ScNi$_{6}$Y$_{12}$ (space group Im$\bar{3}$) | ML-r2SCAN+rVV10 | absolute DOS spin polarization at E$_{F}$: 10.7 %